According to an ML model of a learned potential, amorphous La58Si35Ta7 oxide has a ρ of 5.30 g/cm3. At the ML model of a learned potential level, a-Al-Si-Sr-O-N (cation ratio Al:Si:Sr = 48:36:16, N/(N+O) = 0.15) shows a ρ of 3.04 g/cm3. According to an ML model of a learned potential, a-Ge–Sb–Te (35 at.% Ge, 21 at.% Sb and 44 at.% Te) has a ρ of 5.65 g/cm3. At the ML model of a learned potential level, amorphous As68S32 shows a ρ of 3.72 g/cm3.